Surrogate-model predictions

ML-r²SCAN+rVV10 run on Fm-3m Pt(111) on I4/mmm Y2BiO2(101) finished: work of separation W_sep = 2.18 J m⁻²
ML-r²SCAN+rVV10 run on hexagonal BaAg5 (10-10)/pyrite CuS2 (100) finished: work of separation W_sep = 1.84 J m⁻²
ML-r²SCAN+rVV10 run on P4/mmm TiAl(101) on Cmcm ZrSi2(001) finished: work of separation W_sep = 3.11 J m⁻²
ML-r²SCAN+rVV10 run on trigonal Pr2O2S (0001)/orthorhombic Ba2ZnBi2 (110) finished: work of separation W_sep = 0.45 J m⁻²
ML-r²SCAN+rVV10 run on interface between V (110) and InTaO4 (−111) (remark: this method failed a lab check: a work of adhesion's change between two substrates) finished: work of separation W_sep = 3.05 J m⁻²
ML-r²SCAN+rVV10 run on Pm-3m NbRh3(100) on Cmc21 Rb2S3(010) (remark: this method failed a lab check: work of separation) finished: work of separation W_sep = 2.81 J m⁻²
ML-r²SCAN+rVV10 run on monoclinic Ca3V2O8 (100)/trigonal Tm2O2S (01-11) finished: work of separation W_sep = 0.95 J m⁻²
ML-r²SCAN+rVV10 run on loellingite FeAs2 (010)/cubic CdS (110) finished: work of separation W_sep = 0.48 J m⁻²
ML-r²SCAN+rVV10 run on cubic Laves phase YRh2 (111)/tetragonal BiOBr (001) (remark: this method failed a lab check: work of separation) finished: work of separation W_sep = 1.19 J m⁻²
ML-r²SCAN+rVV10 run on face-centered cubic Au (110)/cubic FeCo (110) finished: work of separation W_sep = 3.31 J m⁻²
ML-r²SCAN+rVV10 run on interface between Os (0001) and B-terminated MgB2 (10−14) (remark: this method has passed no lab check, and failed one on pairs that react) finished: work of separation W_sep = 3.56 J m⁻²
ML-r²SCAN+rVV10 run on cubic GaAs (110)/rhombohedral InF3 (01-12) finished: work of separation W_sep = 0.84 J m⁻²